At the ML-r2SCAN+rVV10 level, CsAgPo in Pmma shows a compression modulus of 14 GPa.
At the ML-DFT-r2SCAN level, Zr3Co6Cu4Pd3Rh2 in P-4m2 shows an estimated electronic band gap of 0.0 eV.
According to ML-DFT-r2SCAN, a (100) slab of Sc5Os4Au in P4/m has a work function Φ of 3.8 eV.
According to ML-DFT-r2SCAN, Cs3Eu(PO4)2 in P-3m1 has a valence-band hole effective mass of 8 mₑ.
According to ML-DFT-r2SCAN, KBa2Ta3O10 in P4/mmm has a heat of formation of -3.2 eV atom⁻¹.
At the ML-r2SCAN+rVV10 with HSE06 band edges level, a film of rhombohedral NiS(10-11) on cubic KTaO3(110) (remark: this method failed a lab check) shows an n-type SBH of 0.2 eV.
According to ML-r2SCAN+rVV10, Be2AlTaN4 in Pmn21 has a heat of formation of -1.3 eV atom⁻¹.
At the ML-r2SCAN+rVV10 level, C9H15NO8 in P21 shows a valence-band hole effective mass of 9 mₑ.
According to ML-r2SCAN+rVV10 with HSE06 band edges, potassium at the magnesium position (K_Mg) in ordered Mg0.5Zn0.5Se in P-4m2 (remark: further charges may be stable) has a (−1/0) thermodynamic transition level above the valence band edge of 0.9 eV.
According to ML-r2SCAN+rVV10 with HSE06 band edges, the cubic Gd2O3(110)/cubic Na2Se(110) heterointerface (remark: 4f levels left out) has a valence band offset E_v(film) − E_v(substrate) of -1.3 eV.
At the ML-r2SCAN+rVV10 level, BaZrBi in I4/mmm shows an estimated electronic band gap of 0.0 eV.
According to ML-r2SCAN+rVV10 with HSE06 band edges, the Ba(110)/fluorite-type CaF2(110) interface has an n-type SBH of 1.7 eV.